Neural-network predictions for materials that may not exist:

| Crystal | Symmetry | System | Theory | Remark | Result |
|---|---|---|---|---|---|
| CsCa4Te5 | I4 | (130) surface | ML-r2SCAN+rVV10 | - | surface energy σ 0.4 J m-2 |
| Sr7AgSb3As4 | P2/m | - | ML-r2SCAN | - | electronic part of the relative permittivity (ε$_{el}$) 10 |
| NiO | P6$_{3}$/mmc | (0001) slab | ML-r2SCAN+rVV10 | - | ionization potential (IP) 5.3 eV |
| Y2Rh2Al3 | C2/m | - | ML-r2SCAN | - | bulk elastic modulus 108 GPa |
| Sc7Zn16AsIr3 | P4/mmm | - | ML-r2SCAN | - | bulk elastic modulus 105 GPa |
| ordered CoIn$_{0.5}$Al$_{0.5}$O$_{3}$ | P6$_{3}$/mcm | - | ML-r2SCAN+U | - | electron effective mass 1.5 m_0 |
| Mo | Im-3m | dilute Ag solute | ML-r2SCAN | - | enthalpy of solution from the pure element 2.0 eV |
| PdCu3 on AlGaAs2(001) | - | - | ML-r2SCAN | - | interfacial energy γ 0.7 J m-2 |
| Ca$_{6}$Ag$_{4}$Pd$_{2}$Pb$_{3}$ | P$\bar{3}$m1 | - | ML-r2SCAN | - | unscreened plasma frequency 3.2 eV |
| Fe$_{3}$GeBi$_{2}$ | P6$_{3}$/mmc | - | ML-r2SCAN | without LO-TO splitting | ω$_{max}$(Γ) 274 1/cm |
| BaPd3Tl2 | P6mm | (21-32) surface | ML-r2SCAN | - | work function 3.4 eV |
| KCo(CO3)2 | R-3 | (10-11) surface | ML-r2SCAN+U | - | surface energy σ 0.5 J m-2 |
| GeSe2 | P21/c | Ge vacancy | ML-r2SCAN+rVV10 with HSE06 band edges | further charges may be stable | E(-/0) - E$_{VBM}$ 1.7 eV |
| monolayer MoSe$_{2}$ in contact with Ag(110) | - | - | ML-r2SCAN+rVV10 with HSE06 band edges | this method failed a lab check | Schottky barrier to the conduction band 0.4 eV |
| LaClTe | Cmce | - | ML-r2SCAN+rVV10 | - | formation energy from the elements -2.3 eV per atom |
| MgTi2O5 | Pmmn | at 300 K | ML-r2SCAN | - | lattice thermal conductivity κ$_{pure}$ of isotopically pure material 9 W/(m·K) |
| F-43m GaN(110) on R3m MoS2(0001) | - | - | ML-r2SCAN+rVV10 with HSE06 band edges | - | VBM of GaN relative to MoS$_{2}$ -0.8 eV |
| ScPSe3O | P-1 | - | ML-HSE06 | - | electronic part of the relative permittivity (ε$_{el}$) 5.6 |
| Sr$_{9}$La$_{5}$Ge$_{8}$P$_{8}$ | Cmce | - | ML-PBEsol+SOC | - | electrical resistivity at 300 K 134 μΩ·cm |
| Ba$_{2}$La$_{2}$O$_{5}$ | Pnma | - | ML-r2SCAN | - | electronic part of the relative permittivity (ε$_{el}$) 3.9 |
| crystalline CrCd/ZrO$_{2}$ | - | - | ML-r2SCAN | a learned potential made the glass | work of separation W$_{sep}$ without relaxation 1.4 J m-2 |
| tetragonal garnet CaGeO$_{3}$ | - | (114) slab | ML-r2SCAN | - | DFT-r2SCAN adsorption energy of atomic nitrogen 2.0 eV |
| Si$_{0.09375}$Ge$_{0.8125}$Sn$_{0.09375}$/SiSn (Sn fraction 0.125), (001) orientation, at the in-plane lattice constant of Si$_{0.75}$Ge$_{0.25}$ | - | - | ML-HSE06+SOC | this method failed a lab check | VBM of Si$_{0.09375}$Ge$_{0.8125}$Sn$_{0.09375}$ relative to Si$_{0.875}$Sn$_{0.125}$ 0.7 eV |
| HgZn2Si3As6 | I212121 | - | ML-r2SCAN | - | formation energy from the elements -0.2 eV per atom |